Estimated by a model fitted to DFT

ML-HSE06 predicts that a Co–Fe defect pair (Co_i–Fe_i) in Si has a binding energy (positive if they attract) (Co_i(0) + Fe_i(0) → Co_i–Fe_i(0)) of 0.34 eV.

ML-HSE06 gives a Si–Te defect pair (SiAs–TeAs) in GaAs a binding energy (positive if they attract) (Si_As(-1) + Te_As(+1) → Si_As–Te_As(0)) of 0.28 eV.